Machine-learning estimates, not calculations

We ran ML-r2SCAN+rVV10 on Pt3Sn(111) on Al-ended Ta2AlC(0001) (211 MAX structure) (remark: this method has passed no lab check, and failed one on pairs that react) and found that its work of separation is 3.88 J m-2.

We ran ML-r2SCAN+rVV10 on tetragonal In(110) grown on hexagonal Tm(10-10) and found that its work of separation is 2.48 J m-2.

When P4/mmm NbIr(110) on Pnma Na2S5(110) is calculated with ML-r2SCAN+rVV10 (remark: this method failed a lab check: work of separation), the work of separation is 3.06 J m-2.

We ran ML-r2SCAN+rVV10 on tetragonal CuGaSe₂(110) grown on cubic Ge(100) and found that its work of separation is 0.77 J m-2.